A machine-learned model estimated all of the following values to approximate the stated functional; they are not calculations or measurements. Some random noise has been added.

For an interstitial C atom at the interface that Si(100) forms with amorphous Hf2La2O7 (remark: an idealized interface; a learned potential made the glass), the ML-r2SCAN meta-GGA interfacial dopant segregation energy is about 0.5 eV.
The value we adopt for the ML-HSE06 hybrid DFT binding energy Eb (neutral pair from neutral constituents, isolated defects minus complex) of Bi on Si's site next to Cr on Si's site in zinc-blende SiGe (F-43m, an ordered alloy) is 1.44 eV.
In the ML-r2SCAN meta-GGA description of Sb(0001) on AlN(11-20) with 0.57 ML of H between them (remark: not checked against measurements), the relaxed interfacial work of separation is 0.4 J m⁻².
For the relaxed work of separation (impurity left on the energetically preferred surface) of the Ni(001)/BiOCl(001) stack with an amount of P equivalent to 2/3 ML between the layers (remark: this method failed a lab check: a work of adhesion's change between two substrates), ML-r2SCAN+rVV10 yields 0.4 J m⁻².
With the ML-HSE06 hybrid DFT functional, the pairing energy (neutral defects, > 0 is attractive) for vanadium on Sn's site next to interstitial Nb in alpha-SnO (P4/nmm) works out to -0.1 eV.
We consider an interstitial Mo atom paired with an interstitial Ti atom in ceria (CeO₂), for which the ML-HSE06 hybrid DFT pair binding energy for neutral pair from neutral constituents (isolated defects minus complex) is about 0.8 eV.
The segregation energy for Pd at an interstitial site in the interfacial region of Os (hcp)/Si(100) (remark: an idealized interface), according to ML-r2SCAN meta-GGA, is -1.87 eV.
The ML-HSE06 hybrid DFT result for the complex binding energy (positive if bound) for neutral pair from neutral constituents of a pair made of chlorine at the fluorine position and an interstitial platinum atom in cubic CaF<sub>2</sub> (#225) is 0.4 eV.
Result for O on Si's site next to Zn on Si's site in zinc-blende SiGe (F-43m, an ordered alloy), ML-HSE06 hybrid DFT level, complex binding energy (neutral pair from neutral constituents, energy cost of separating the pair): 1.19 eV.
Applied to Rh(001) on La2O3(0001) with 8.4 atoms/nm² of C between them (remark: this method failed a lab check: a work of adhesion's change between two substrates), ML-r2SCAN+rVV10 gives the film-substrate work of separation (including relaxation, with the impurity remaining on the surface where it is more stable) as about 1.5 J m⁻².
The entry for the copper-cobalt pair (Cu_Ge–Coᵢ) in diamond-cubic Ge records the ML-HSE06 hybrid DFT pair binding energy (neutral defects, > 0 is attractive) as 1.15 eV.
The ML-r2SCAN+rVV10 work of separation (relaxed separated slabs minus the joined interface, per unit area, with the impurity on its preferred side) for Zn(0001)/C-terminated WC(0001) with 1.4e15 atoms/cm² of Cr between film and substrate (remark: this method has passed no lab check, and failed one on pairs that react) is about 2.7 J m⁻².
